Machine-learning estimates for materials that may not exist (not calculations)

a-SiO2/a-HfO2 interface with Th–Ga oxide interlayer (cation ratio 75:25) by ML-DFT-r2SCAN (remark: a learned potential made the glass; this method failed a lab check; the HfO2 is largely crystalline) → V_t shift -0.291 V